Crystal & Space group & Theory & Result \\
\hline
ordered Ba$_{0.25}$Sr$_{0.75}$Li$_2$SiO$_4$ & P2$_1$/c, No. 14 & ML-r2SCAN & static dielectric constant κ 10.9 \\
NbSn$_6$Y$_6$Zr$_3$ & P312, No. 149 & ML-r2SCAN & enthalpy of formation -0.70 eV per atom \\